Within ML-r2SCAN+rVV10, potassium bismuth plutonium sulfide (K3Bi3PuS8) [R-3m] is found to have a hole mass (in the ab plane) of 1.86 m_e.
Within ML-r2SCAN, CaY3Ga2 [P6/mmm] (remark: probably metallic, and in good metals electrons carry most of the heat) is found to have a minimum lattice thermal conductivity of 0.618 W/(m K).
Within ML-r2SCAN+rVV10, Cs2Se (cesium selenide) [Fm-3m] is found to have a vibrational free energy (100 K) of -3.4 meV/atom.
Within ML-r2SCAN shifted to the HSE06 gap, CsCa3SbO6 [R-3c] is found to have an efficiency of an ideal solar cell 0.5 μm thick by direct absorption of 0.0 %.
BaZnFe6SiO12 [C2/c] (at 300 K) was studied in ML-r2SCAN+U, where its isochoric heat capacity equals 2.79 MJ/(m³ K).
TiAg3Sn3Ir intermetallic [I4/mmm] was studied in ML-r2SCAN, where its estimated band gap with spin-orbit coupling equals 0.00 eV.
Within ML-r2SCAN, cobalt aluminum nitride (CoAlN) [I-42d] is found to have a net moment of 0.050 μB/atom.
Within ML-r2SCANh, of the electrons alone, at long wavelengths, HgAsP [Pna2_1] is found to have a birefringence of 0.171.
Within ML-r2SCAN+rVV10, BaLaLiSe2S [Cmcm] is found to have a vibrational free energy (600 K) of -173 meV/atom.
Within ML-HSE06, C12H8CuN4O2 [P2_1] is found to have an estimated least direct gap of 3.38 eV.
Within ML-r2SCAN, Sr10Zn9NiPt6 intermetallic [P3m1] is found to have an estimated band gap with spin-orbit coupling of 0.00 eV.
calcium silver carbide (CaAgC3) [P6/mmm] was studied in ML-r2SCAN, where its density equals 3.95 g/cm³.